Zn4P6N12O in I-43m, v_O×, under oxygen-rich conditions by ML-r2SCAN → unrelaxed formation energy E_f 5.3 eV